# Approximate values from a learned model

Ba2MgW3Ge4 (Pmma); ML-DFT-r2SCAN; imaginary part of the dielectric constant due to interband transitions at 0.5 eV: 25
SrScAgSn (F-43m); ML-DFT-r2SCAN; imaginary part of the dielectric constant due to interband transitions at 0.5 eV: 35